Within ML-DFT (r2SCAN), FrAlMo₂S₈ [C2/c] is found to have a cohesive energy E_c of 4.2 eV per atom.
Within ML-r2SCAN+rVV10, Na₂AgSnCl₈ [P4/m] is found to have a cohesive energy E_c of 2.9 eV per atom.
Within ML-DFT (r2SCAN), ScGeO [P4/nmm] is found to have a cohesive energy E_c of 5.8 eV per atom.
Zn₆Ga₅SbSe₁₆ [P4̄] was studied in ML-r2SCAN+rVV10, where its cohesive energy E_c equals 3.2 eV per atom.
Within ML-DFT (r2SCAN), NaPPb [P6₃/mmc] is found to have a cohesive energy E_c of 2.7 eV per atom.
Sr₃Mg₂Ga₄ [C2/m] was studied in ML-DFT (r2SCAN), where its cohesive energy E_c equals 2.6 eV per atom.
Ti₅MnPd₂ [I4/mmm] was studied in ML-DFT (r2SCAN), where its cohesive energy E_c equals 4.7 eV per atom.
Pa(SeO₄)₂Cl [P3̄m1] was studied in ML-DFT (r2SCAN), where its cohesive energy E_c equals 4.4 eV per atom.
Within ML-DFT (r2SCAN), Ti₂V₃Co₃ [I4cm] is found to have a cohesive energy E_c of 4.9 eV per atom.
Sr2AuZn [P21/m] was studied in ML-DFT (r2SCAN), where its cohesive energy E_c equals 2.6 eV per atom.
ZrBMo8PN10 [Pbcm] was studied in ML-DFT (r2SCAN), where its cohesive energy E_c equals 6.0 eV per atom.
ZnThN2 [R-3m] was studied in ML-r2SCAN+rVV10, where its cohesive energy E_c equals 5.6 eV per atom.